Properties predicted by machine learning for real and hypothetical materials (not calculations):

Task: estimate the ML-r2SCAN+rVV10 result for KNb6Se8 (P-3, No. 147).
Answer: transverse sound speed 2.86 km/s

Task: estimate the ML-r²SCAN result for As4HfSc (Immm, No. 71).
Answer: permittivity at 633 nm (ε2) 17.7